compound	space group	system	theory	remark	defect formation energy E^f for a mid-gap Fermi level [eV]
Zn2SnSiP4	#82	aluminum dopant on a tin site (Al_Sn), under the most favorable growth conditions for the defect	ML-r²SCAN with HSE06 band edges	further charges may be stable	-0.10
HgCd3Se4	#121	antisite cadmium on the mercury sublattice (Cd_Hg), under the most favorable growth conditions for the defect	ML-r²SCAN+rVV10 with HSE06 band edges	further charges may be stable	-0.05